Learned estimates of DFT results for possibly hypothetical materials (not calculations).

crystal	space group	case	theory	remark	result
rhombohedral La₂SrSi₂S₂	R3̄m, #166	-	ML-GGA-PBEsol	-	B0 72 GPa
orthorhombic W₂LuKO₈	P222, #16	vanadium replacing W	ML-HSE06	further charges may be stable	trap level Et − Ev (−1/0) 1.50 eV